Estimated by a model fitted to DFT

Crystal	Symmetry	Case	Theory	Remark	Result
SnO2	P42/mnm	Mo migration by the interstitial mechanism, rutile, charge +6	ML-predicted HSE06	-	migration barrier 1.25 eV
diamond cubic Si	Fd-3m	In on Si's site next to Pd on Si's site	ML-predicted HSE06	-	binding energy (positive if they attract) (between neutral defects) 1.21 eV
tetragonal germanium dioxide	P4_2/mnm, #136	interstitial Br diffusion, rutile, q = +3	ML-estimated r2SCAN	-	migration barrier 1.7 eV
orthorhombic disilicon dinitride oxide	Cmc2_1, #36	interstitial W diffusion, orthorhombic, q = 0	ML-predicted r2SCAN	-	migration barrier 0.9 eV
monoclinic hafnium oxide	-	substitutional Ni on the Hf site next to substitutional Ti on the Hf site	ML-predicted HSE06	-	binding energy (positive if they attract) (Ni_Hf(-3) + Ti_Hf(-1) → Ni_Hf–Ti_Hf(-4)) -0.34 eV
wurtzite aluminum nitride	-	substitutional As on the N site next to the Mn interstitial	surrogate HSE06	shallow levels aren't counted	transition level above valence band (+4/+3) 0.1 eV
tetragonal strontium titanate	I4/mcm, #140	substitutional Zr on the Sr site next to the Be interstitial	ML-HSE06	-	binding energy (positive if they attract) (between neutral defects) 0.33 eV
hexagonal zinc oxide	P6_3mc, #186	interstitial F diffusion, wurtzite, q = +1	ML-predicted r2SCAN	-	migration barrier 1.36 eV
α-gallium nitride	-	substitutional Cd on the Ga site next to the Cu interstitial	ML-estimated HSE06	shallow levels aren't counted	transition level above valence band (+1/0) 1.15 eV
4H-silicon carbide	P6_3mc, #186	substitutional O on the C site next to substitutional Sn on the C site	ML-predicted HSE06	-	binding energy (positive if they attract) (Fermi level at the conduction band's bottom) 1.39 eV
zinc-blende Si0.5Ge0.5	-	substitutional Zn on the Si site next to a Si vacancy, ordered arrangement of the alloy atoms	surrogate HSE06	-	binding energy (positive if they attract) (Zn_Si(0) + v_Si(+1) → Zn_Si–v_Si(+1)) 0.71 eV
cubic ceria	-	substitutional N on the O site next to substitutional Nb on the Ce site	ML-predicted HSE06	-	binding energy (positive if they attract) (N_O(+7) + Nb_Ce(+1) → N_O–Nb_Ce(+8)) 0.19 eV
2H-molybdenum disulfide	P6_3/mmc, #194	substitutional Al on the Mo site next to a S vacancy	surrogate HSE06	-	binding energy (positive if they attract) (Al_Mo(-2) + v_S(0) → Al_Mo–v_S(-2)) 0.58 eV
α-Al2O3	R-3c	Fe on Al's site next to N on O's site	ML-estimated HSE06	-	binding energy (positive if they attract) (Fe_Al(-2) + N_O(-1) → Fe_Al–N_O(-3)) -1.04 eV
cubic yttrium oxide	Ia-3, #206	substitutional Si on the Y site next to the Cl interstitial	ML-estimated HSE06	shallow levels aren't counted	transition level above valence band (0/-2) 4.92 eV
monoclinic ordered Hf0.5Zr0.5O2	Pc, #7	substitutional Sr on the Hf site next to substitutional Zn on the Hf site, ordered arrangement of the alloy atoms	ML-estimated HSE06	-	binding energy (positive if they attract) (Fermi level at the conduction band's bottom) -0.49 eV